Estimated by a model fitted to DFT

ML-estimated r2SCAN run on CaF2 [Fm-3m], Sc migration by the vacancy mechanism, fluorite-type, on Ca's site, paired with a vacancy of Ca, charge -1 finished: migration barrier = 2.55 eV
ML-estimated HSE06 run on AlN, migration of the Ba interstitial, +2 charge state finished: migration barrier = 1.22 eV
surrogate r2SCAN run on 3C-SiC, migration of the Cr interstitial, +2 charge state finished: migration barrier = 3.14 eV
ML-predicted HSE06 run on Si [Fd-3m], Ta migration by the vacancy mechanism, diamond-cubic, on Si's site, paired with a vacancy of Si, charge 0 finished: migration barrier = 2.4 eV